Estimates, from a fitted model

# ML-estimated static dielectric constant ε_s; ML-estimated band gap [eV]; ML-estimated Debye temperature [K]
YTaSnO6 | 18.8 4.2 477
ordered Zn0.25Cd0.75SeS3 | 10.3 2.3 214
AgMg0.9Zn0.1TaO4 | 16.3 3.4 359
Ti0.25Zr0.25Hf0.25Sn0.175Ge0.075O2 | 26.8 3.7 484
orthorhombic NaMn(WO4)2 (Pbcn) | 14.2 2.5 344
Rb2P2WO9 | 8.6 3.4 303
Sr3BiTa3O12 | 52 3.6 384
NiAs2Pb2O8 | 19.6 3.3 297
Pr3SiS2N3 | 20.0 2.4 342
Tm2Zn2O5 | 12.9 4.2 394
Cd0.99Bi0.01O | 18.2 2.5 339
Cu2NiSi2O7 | 7.1 3.0 520
Ba2CaGe2O7 | 10.3 5.2 362
Lu2Fe2Ge3S11 | 11.6 1.5 277
Li3.12TeS0.4O3.6 | 8.3 3.6 363
cadmium orthovanadate (Cd3V2O8) | 10.9 3.1 352
CaSn(SiS3)3 | 10.0 3.0 287
CsLaI4 | 7.4 3.9 103
monoclinic Li14Cr4O13 (P2_1/c) | 9.4 3.1 681
Ba2ScTeN6 | 14.9 2.1 288
Pb2Sc1.1Nb0.9O6 (R3m) | 129 3.4 332
CaNb4O11 | 40.7 3.7 452
Ag3Sc2(PO4)3 | 10.7 3.8 407
orthorhombic Cu4Ge2O7(ORb)2 (Cmc2_1) | 8.0 2.5 325